ML-HSE06 hybrid DFT predicts that Pu vacancy in Th3PuN6 (P-1) (remark: further charges may be stable) has a transition level above valence band (+1/0) of 1.2 eV.

ML-r²SCAN with HSE06 band edges predicts that interstitial H in RbHf4Ta2N9 (Cmcm) (remark: further charges may be stable) has a transition level above valence band (+1/0) of 2.3 eV.

ML-HSE06 hybrid DFT predicts that gadolinium substituting for strontium (Gd(Sr)) in Sr6OS5 (C2/m, monoclinic) (remark: further charges may be stable; 4f levels left out) has a transition level above valence band (+1/0) of 3.6 eV.

ML-HSE06 hybrid DFT predicts that Fe on Ga's site in Ga3O3(PO4) (R3m) (remark: further charges may be stable) has a transition level above valence band (+1/0) of 0.9 eV.